Values estimated by a neural network for possibly hypothetical materials

With ML-r²SCAN+rVV10, we obtain for Zr₀.₈₂Hf₀.₁₈O₂ glass (remark: a learned potential made the glass) a density of 6.3 g/cm^3.
With ML-r²SCAN+rVV10, we obtain for Ga₁₃Se₉Te₇₈ glass (remark: a learned potential made the glass) a density of 5.5 g/cm^3.
Calculations on Hf₀.₅₃Zr₀.₄₇O₂ glass with ML-r²SCAN+rVV10 (remark: a learned potential made the glass) yield a density of 7.6 g/cm^3.
With ML-r²SCAN+rVV10, we obtain for In₂O₃-ZnO-WO₃ glass (29.9 mol% ZnO and 20.9 mol% WO₃, balance In₂O₃) (remark: a learned potential made the glass) a density of 6.8 g/cm^3.
With ML-r²SCAN+rVV10, we obtain for Ta₂O₅-In₂O₃-ZrO₂ glass (30.5 mol% ZrO₂ and 24.6 mol% In₂O₃, balance Ta₂O₅) (remark: a learned potential made the glass) a density of 7.3 g/cm^3.
With ML-r²SCAN+rVV10, we obtain for TeO₂-Al₂O₃-CaO glass (22 mol% Al₂O₃ and 6.1 mol% CaO, balance TeO₂) (remark: a learned potential made the glass) a density of 4.7 g/cm^3.
Calculations on ZnO-GeO₂-SiO₂ glass (26 mol% GeO₂ and 8 mol% SiO₂, balance ZnO) with ML-r²SCAN+rVV10 (remark: a learned potential made the glass) yield a density of 4.9 g/cm^3.
Calculations on B₉Ca₅₆Ti₃₅ glass with ML-r2SCAN (remark: a learned potential made the glass) yield a density of 2.2 g/cm^3.